# Predictions of a model fitted to DFT for known or invented materials (not simulated directly)

formula, symmetry, method, incompressibility [GPa]
hexagonal CaPd4Al6, "P-6m2, hexagonal", ML-r²SCAN, 118
monoclinic Sc3SiSe2, "C2/c, monoclinic", ML-r2SCAN+rVV10, 85
monoclinic Be3InHg2Sb2P5Se2, "C2/m, monoclinic", ML-r2SCAN+rVV10, 57
tetragonal Rh2TeO6, "P42/mnm, tetragonal", ML-r2SCAN+rVV10, 237
rhombohedral LiMn4V3N8, "R-3m, rhombohedral", ML-r²SCAN, 211
tetragonal PrY3As2SN2, "P4mm, tetragonal", ML-r2SCAN+rVV10, 86
triclinic LiZrCu2ReO8, "P-1, triclinic", ML-r²SCAN, 98
trigonal BiIrRu4Pt2, "P-3m1, trigonal", ML-r²SCAN, 193
tetragonal Ta2NbAu2, "I4/mmm, tetragonal", ML-r²SCAN, 202
C14 PuOs2, -, ML-r²SCAN, 219
monoclinic Na8Zr4Al20Si7C, "Cm, monoclinic", ML-r2SCAN+rVV10, 61
trigonal Ti10Hg2GeB16, "P3m1, trigonal", ML-GGA-PBEsol, 204